All results below come from a machine-learned surrogate that estimates what the named method would give; none is a calculation or measurement. Some random noise has been added.

As for the Mn interstitial and a single Cl atom replacing O on neighbouring sites in bixbyite Y2O3, the neutral-pair binding energy (positive when the pair is more stable than its separate neutral parts) with ML-HSE06 comes out at -0.3 eV.
The ML-HSE06 pair dissociation energy (energy needed to split the neutral pair into isolated neutral defects) for the nearest-neighbour configuration of the Ga-on-Sn substitution and a single Nb interstitial in SnO (P4/nmm) is 1.49 eV.
Within ML-HSE06, the neutral-pair binding energy (positive when the pair is more stable than its separate neutral parts) for the O interstitial directly beside one Ru atom in place of a host Ga atom in zinc-blende GaP comes to about 0.45 eV.
Question: For Bi occupying one O site as a nearest neighbour of the Ta_i defect in rutile GeO2, what is the complex binding energy (sum of the two neutral formation energies minus that of the neutral pair) in ML-HSE06? Answer: about 0.1 eV.
[ML-HSE06] The binding energy (drop in energy from two distant neutral defects to one neutral pair) for Be substituting for Cd directly beside a single Bi atom replacing Te in CdTe is 0.46 eV.
The value we adopt for the ML-HSE06 defect binding energy (pair and separate parts all uncharged, positive means bound) of a complex of the Cu adatom and a single H atom replacing Se at nearest-neighbour separation in monolayer WSe2 is 1.9 eV.
Using ML-HSE06, we find that the pair binding energy (neutral charge states, negative if unbound) for the first-neighbour pair formed by a vacant Hf site and a single B atom replacing Zr in Hf0.5Zr0.5O2 in hafnia's polar orthorhombic form, with Hf and Zr in alternate (001) planes is -0.35 eV.
The binding energy (neutral pair relative to its separate neutral parts, positive if bound) obtained with ML-HSE06 for the nearest-neighbour configuration of a vacancy on the S sublattice and one vanadium atom adsorbed on the sheet in monolayer MoS2 is 2.29 eV.
Evaluating the neutral-state binding energy for the Mo_i defect and the Mo_i defect side by side in rutile TiO2 with ML-HSE06 gives 0.7 eV.
The ML-HSE06 value of the binding energy for the F_Te substitutional defect adjacent to W on the Zn sublattice in ZnTe (F-43m) (remark: all defects neutral) is 0.3 eV.
The pair binding energy (neutral charge states, negative if unbound) for the nearest-neighbour pair of an extra O atom between lattice sites and the Ta interstitial in bulk 2H-WSe2, according to ML-HSE06, is 2.3 eV.
System: the nearest-neighbour pair of a single Se atom replacing O and an extra Au atom between lattice sites in MgO (Fm-3m); functional: ML-HSE06; neutral-pair binding energy: 0.5 eV.
The binding energy (neutral pair relative to its separate neutral parts, positive if bound) for the Mn_i defect immediately neighbouring Nb at an interstitial site in Si3N4 (P63/m), according to ML-HSE06, is 2.3 eV.
